Predictions of a model fitted to DFT for possibly hypothetical materials.

Task: estimate the ML-r2SCAN+rVV10 result for C10H14N2O4S (P-1).
Answer: predicted band gap 3.18 eV

Q: What does ML-DFT-HSE06 give for Cs2Ni4SO4 (P21/c)?
A: The electronic permittivity is 3.97.

Task: estimate the ML-DFT-r2SCAN result for CaTi2O5 (Cmcm).
Answer: hole mass 2.04 m_e

Task: estimate the ML-HSEsol result for BeSiP2 (I-42d) (remark: without LO-TO splitting).
Answer: top optical phonon 617 cm-1

Task: estimate the ML-DFT-r2SCAN result for an amorphous SiO2/HfO2 gate stack with 50% Li–50% Zr oxide dipole layer (remark: a learned potential made the glass; this method failed a lab check; the HfO2 is largely crystalline).
Answer: threshold shift -0.561 V

Q: What does ML-r2SCAN+rVV10 with HSE06 band edges give for CuAu (101) on a zircon-structured YVO4 (110) substrate?
A: The electron barrier is 0.45 eV.

Task: estimate the ML-r2SCAN+rVV10 result for RbCu2Sb2 (I4/mmm).
Answer: mean linear thermal expansion at 300 K 21.7 ppm/K

Task: estimate the ML-r2SCAN+rVV10 with HSE06 band edges result for the orthorhombic Nb2B3 (010)/4H SiC (10-10) interface (remark: this method failed a lab check).
Answer: electron barrier 1.69 eV